| Formula | Symmetry | System | Theory | Remark | Result |
|---|---|---|---|---|---|
| C2/m SrBi2O4(100) on P2/c GdTaO4(010) | - | - | ML-r2SCAN+rVV10 with HSE06 band edges | 4f levels left out | VBO (film relative to the substrate) 1.67 eV |
| Ba2P2S6 | P21/c | - | ML-DD-r2SCANH with spin-orbit coupling | - | predicted VBM–CBM gap 5.07 eV |
| AgNbScZr₇N₇ | No. 12 | - | ML-PBEsol with spin–orbit coupling | - | electron-phonon resistivity at 300 K 63 uOhm cm |
| Ta₂Nd₄Na₂Rb₂O₁₃ | No. 15 | - | ML-HSE06 | 4f levels left out | predicted VBM–CBM gap 5.56 eV |
| PbFeSbO₆ | No. 107 | Na dopant on a Pb site (Na_Pb), defect formation energy minimized over growth conditions | ML-r2SCAN with HSE06 band edges | further charges may be stable | formation energy with the Fermi level at midgap 3.97 eV |
| BiSI (bismuth sulfoiodide) | No. 129 | - | ML-r2SCAN+rVV10 | - | r2SCAN-BTE orientationally averaged lattice thermal conductivity at 300 K in the isotopically pure limit 1.53 W/(m K) |
| MgGeAs₂ (magnesium germanium arsenide) | No. 122 | N dopant on a Ge site (N_Ge) | ML-HSE06 | further charges may be stable | trap level Et − Ev (1+/0) 0.71 eV |
| Ca3Al2O6 | I4/mmm | - | ML-HSE06 | - | ε∞ 3.24 |